Properties predicted by machine learning (not calculations)

K2O (space group #225), (110) slab, from the bulk band edges / ML-r²SCAN+rVV10 / VBM depth below vacuum: 2.5 eV
Tl2MnF5·H2Co (space group #63), (100) slab, from the bulk band edges / ML-r²SCAN+U+rVV10 / VBM depth below vacuum: 5.2 eV
MgNi3O4 (space group #31), (010) slab, from the bulk band edges / ML-HSE06 hybrid DFT / VBM depth below vacuum: 6.3 eV
Ba5Bi2OTe (space group P4/mmm), (100) surface, from the bulk band edges / ML-r²SCAN+rVV10 / VBM depth below vacuum: 2.7 eV
Cd4ZnSe5 (space group #160), (0001) slab, from the bulk band edges / ML-r²SCAN+rVV10 / VBM depth below vacuum: 5.8 eV
Mn2P16H28C8S9O3 (space group #2), (121) slab, from the bulk band edges / ML-HSE06 hybrid DFT / VBM depth below vacuum: 5.9 eV
Cu2MnSnOS3 (space group #8), (010) slab, from the bulk band edges / ML-HSE06 hybrid DFT / VBM depth below vacuum: 6.1 eV
Tl2Si4O9 (space group #176), (21-30) slab, from the bulk band edges / ML-r2SCAN meta-GGA / VBM depth below vacuum: 6.3 eV
CaV2(PO4)3 (space group #167), (0001) slab, from the bulk band edges / ML-r2SCAN meta-GGA / VBM depth below vacuum: 4.5 eV
CoMnCrO4 (space group #74), (100) slab, from the bulk band edges / ML-r²SCAN+U / VBM depth below vacuum: 4.7 eV
Zn2Sn2AsP3 (space group #4), (001) slab, from the bulk band edges / ML-HSE06 hybrid DFT / VBM depth below vacuum: 5.2 eV
Cs2CuF4 (space group #64), (100) slab, from the bulk band edges / ML-HSE06 hybrid DFT / VBM depth below vacuum: 5.8 eV